Crystal; Method; Remark; ρ [g/cm3]
amorphous 69.2Ga2O3·23.1P2O5·7.7GeO2; ML-r²SCAN+rVV10; a learned potential made the glass; 4.21
amorphous Sb oxynitride with 19% N; ML-r²SCAN+rVV10; a learned potential made the glass; 5.76
amorphous 32.6Lu2O3·58.2SiO2·9.2Al2O3; ML-r²SCAN+rVV10; a learned potential made the glass; 5.70
amorphous 87B2O3·13Nb2O5; ML-r²SCAN+rVV10; a learned potential made the glass; 2.38
amorphous Ge36Si7Se57; ML-r²SCAN+rVV10; a learned potential made the glass; 4.39
amorphous Co50Fe39Si11; ML-r2SCAN meta-GGA; a learned potential made the glass; 7.89
amorphous 95.3GeO2·4.7Ta2O5; ML-r²SCAN+rVV10; a learned potential made the glass; 4.00
amorphous Ga34In27Te39; ML-r²SCAN+rVV10; a learned potential made the glass; 5.75
amorphous Hf54Pd8N38; ML-r2SCAN meta-GGA; a learned potential made the glass; 12.51
amorphous Ge25Te21Se54; ML-r²SCAN+rVV10; a learned potential made the glass; 4.51
amorphous 79.3SiO2·8.7Na2O·12BaO; ML-r²SCAN+rVV10; a learned potential made the glass; 2.74
amorphous Ni70W23Na7; ML-r2SCAN meta-GGA; a learned potential made the glass; 11.41
amorphous Ge25As20Te36Se19; ML-r²SCAN+rVV10; a learned potential made the glass; 5.00
amorphous 61.3Ta2O5·17.9Bi2O3·9.4Al2O3·11.3ZrO2; ML-r²SCAN+rVV10; a learned potential made the glass; 7.46
amorphous Sb5Te77Se18; ML-r²SCAN+rVV10; a learned potential made the glass; 5.59
amorphous 49.1Al2O3·32.7La2O3·18.2SiO2; ML-r²SCAN+rVV10; a learned potential made the glass; 4.43